| compound | functional | remark | electron barrier [eV] |
|---|---|---|---|
| a-Ba0.6Si0.4O1.2N0.13/Ge stack | ML-r²SCAN with hybrid band edges | a learned potential made the glass; this method failed a lab check | 2.59 |
| a-Nd2Si2O7/GaN stack | ML-r²SCAN with hybrid band edges | a learned potential made the glass; this method failed a lab check; 4f levels left out | 2.67 |
| a-Ta0.8Hf0.2O2.4/Si stack | ML-r²SCAN with hybrid band edges | a learned potential made the glass; this method failed a lab check | 0.73 |
| a-Ta0.8Zr0.2O2.4/1L-MoTe2 stack | ML-r²SCAN with hybrid band edges | a learned potential made the glass; this method failed a lab check | 0.58 |